Wherever a method is named below, the value is a machine-learned estimate of what it would give, not a calculation or measurement. Some random noise has been added.

The short answer is that the ML-r2SCAN solute segregation energy (energy with the dopant at its preferred interface site less that with it in the semiconductor) for Hf at an interstitial site where RhSi (FeSi type) meets Ge(001) (remark: an idealized interface) is about -3.0 eV.
Going by ML-HSE06, the binding energy (neutral pair relative to its separate neutral parts, positive if bound) for Ni substituting for Si and the V_Ge defect on neighbouring sites in SiGe (F-43m) should be 1.6 eV.
Question: For interstitial Ru at an interface site in the VIr3/SiGe(110) stack (remark: an idealized interface), what is the segregation energy (best interface site versus semiconductor bulk, negative values favour pile-up) in ML-r2SCAN? Answer: about -1.77 eV.
System: amorphous Si0.7Ge0.3O2 on Si(001) with one C atom in an interstitial position at the interface (remark: an idealized interface; a learned potential made the glass); functional: ML-r2SCAN; minimum segregation energy (interface minus semiconductor interior, at the most favourable site): -0.4 eV.
ML-HSE06 puts the binding energy (separated minus paired, all defects neutral) for the Re_Al substitutional defect paired with the Te_O substitutional defect at nearest-neighbour distance in Al2O3 (C2/m) at 1.8 eV.
Within the ML-r2SCAN approximation, the dopant segregation energy for Co at an interstitial site sitting between the Y5Ge3 film and the Si(001) surface (remark: an idealized interface) takes the value -2.15 eV.
ML-HSE06 puts the binding energy (separated minus paired, all defects neutral) for the nearest-neighbour pair of a single Zn atom replacing Si and Ta at an interstitial site in SiGe at about 2.1 eV.
Note that the ML-r2SCAN segregation energy per dopant atom for the Pt/Ge(110) heterointerface hosting C substituting for Ge (remark: an idealized interface) is about -0.7 eV.
For N occupying one Te site immediately neighbouring a vacancy on the Cd sublattice in zinc-blende CdTe (remark: all defects neutral), we find the ML-HSE06 pairwise binding energy to be -0.6 eV.
The pair stabilization energy (energy saved by combining two neutral defects into a neutral complex) for one Mg atom in place of a host Sn atom with substitutional Hf on the Sn site as its nearest neighbour in rutile SnO2, according to ML-HSE06, is about 0.27 eV.
The impurity-modified work of separation obtained with ML-r2SCAN+rVV10 for an overlayer of Cu(111) on MoSi-ended Mo3Si(001) (A15 structure) with Cl at 1/4 monolayer coverage at the buried interface (remark: this method has passed no lab check, and failed one on pairs that react) is 0.3 J/m2.
For an extra Zn atom between lattice sites and one Zr atom in an interstitial position on neighbouring sites in germanium, the defect-pair binding energy (all species neutral, positive for attraction) at the ML-HSE06 level of theory is about 1.5 eV.
For a system consisting of one In atom in place of a host Ge atom at the buried interface of TiSi-covered Ge(110) (remark: an idealized interface), the ML-r2SCAN minimum segregation energy (interface minus semiconductor interior, at the most favourable site) is -0.8 eV.
For a system consisting of an extra Cr atom between lattice sites in the interfacial region of ZrGe (FeB type)/Ge(110) (remark: an idealized interface), the ML-r2SCAN best-site segregation energy (interface minus semiconductor interior) is -2.95 eV.
ML-r2SCAN puts the interfacial work of separation for the Sb(0001)/Re-ended ReB2(0001) (rhenium diboride structure) interface with a sheet density of 3.4e14 C atoms per cm² (remark: not checked against measurements) at 1.29 J/m².
When the 1NN complex of an interstitial Nb atom with Br at a site normally held by Ge in Ge is treated with ML-HSE06, the binding energy (energy released when two neutral defects form a neutral pair) is 2.29 eV.
Method: ML-HSE06; property: defect-pair binding energy (all species neutral, positive for attraction); structure: zinc-blende ZnSe containing substitutional Ta on the Zn site and a single Br atom replacing Se as nearest neighbours; value: about 0.07 eV.
